ML-r2SCAN+rVV10 with HSE06 band edges predicts that monolayer α-In2Se3 (tetrahedral In down) on Al(110) (remark: this method failed a lab check) has a Schottky barrier height for electrons of 0.15 eV.
ML-r2SCAN+rVV10 with HSE06 band edges predicts that monolayer BiOCl on ZrSiTe (remark: this method failed a lab check) has a Schottky barrier height for electrons of 0.21 eV.
ML-r2SCAN+rVV10 with HSE06 band edges predicts that the ZrSiSe/ML h-BN contact (remark: this method failed a lab check) has a Schottky barrier height for electrons of 3.78 eV.
ML-r2SCAN+rVV10 with HSE06 band edges gives the Nb(100)/ML antimonene contact (remark: this method failed a lab check) a Schottky barrier height for electrons of 1.17 eV.
ML-r2SCAN+rVV10 with HSE06 band edges gives the HfTe2/ML InSe contact (remark: this method failed a lab check) a Schottky barrier height for electrons of 0.81 eV.
ML-r2SCAN+rVV10 with HSE06 band edges predicts that the Pt(111)/ML PdS2 contact (remark: this method failed a lab check) has a Schottky barrier height for electrons of 0.79 eV.
ML-r2SCAN+rVV10 with HSE06 band edges predicts that the As(01-12)/ML InSe contact (remark: this method failed a lab check) has a Schottky barrier height for electrons of 0.43 eV.
ML-r2SCAN+rVV10 with HSE06 band edges predicts that monolayer PtTe2 on As(0001) (remark: this method failed a lab check) has a Schottky barrier height for electrons of 0.44 eV.
ML-r2SCAN+rVV10 with HSE06 band edges gives the NbS2/ML Bi2Se3 contact (remark: this method failed a lab check) a Schottky barrier height for electrons of 0.52 eV.
ML-r2SCAN+rVV10 with HSE06 band edges gives the Ga(010)/ML Bi2Se3 contact (remark: this method failed a lab check) a Schottky barrier height for electrons of -0.79 eV.
ML-r2SCAN+rVV10 with HSE06 band edges predicts that the TaSe2/ML α-In2Se3 (octahedral In down) contact (remark: this method failed a lab check) has a Schottky barrier height for electrons of 0.25 eV.
ML-r2SCAN+rVV10 with HSE06 band edges gives the Cu(110)/ML SnSe contact (remark: this method failed a lab check) a Schottky barrier height for electrons of 0.56 eV.
ML-r2SCAN+rVV10 with HSE06 band edges gives monolayer TiS3 on Ir(110) (remark: this method failed a lab check) a Schottky barrier height for electrons of 0.19 eV.
ML-r2SCAN+rVV10 with HSE06 band edges gives the NbC(100)/ML MoTe2 contact (remark: this method failed a lab check) a Schottky barrier height for electrons of 0.25 eV.
ML-r2SCAN+rVV10 with HSE06 band edges predicts that the Mo(111)/ML α-In2Se3 (tetrahedral In down) contact (remark: this method failed a lab check) has a Schottky barrier height for electrons of 0.39 eV.
ML-r2SCAN+rVV10 with HSE06 band edges gives the Cr(110)/ML ZrNCl contact (remark: this method failed a lab check) a Schottky barrier height for electrons of -0.08 eV.